Read every value below as a machine-learned estimate of what the stated method would give, not as a calculation or measurement. Some random noise has been added.

For La on Zr's site next to interstitial O in monoclinic ZrO2 (P21/c), the ML-estimated HSE06 complex binding energy (energy released on pairing) for neutral defects is 0.60 eV.
For Cd on Ca's site next to P on Ca's site in CaF2 (Fm-3m), the pairing energy (energy released on pairing) for neutral defects expected from ML-estimated HSE06 is 1.0 eV.
If you need the E_bind (neutral pair from neutral constituents, energy cost of separating the pair) for the (Fe(B) + O(i)) complex in cubic BAs, ML-estimated HSE06 gives 0.8 eV.
ML-estimated HSE06 binding energy (neutral defects, energy released on pairing) for the La_Zr-Mg_Zr associate in zircon (ZrSiO₄): -0.1 eV.
Using ML-estimated HSE06, we find that the E_bind for neutral pair from neutral constituents (positive if bound) for the Bi_O-B_La complex in hexagonal La2O3 is about 2.2 eV.
If ML-estimated HSE06 is used for Te on As's site next to interstitial Ag in cubic BAs (F-43m), the resulting E$_b$ (neutral pair from neutral constituents, > 0 is attractive) is 0.32 eV.
Note that the ML-estimated HSE06 binding energy (neutral pair from neutral constituents, positive means attraction) for a pair made of phosphorus on the oxygen site and scandium in an interstitial position in wurtzite ZnO is about 2.7 eV.
We consider the molybdenum-carbon pair (MoGa–CO) in beta-gallium oxide, for which the ML-estimated HSE06 binding energy E_b (positive if bound) for neutral pair from neutral constituents is 1.8 eV.
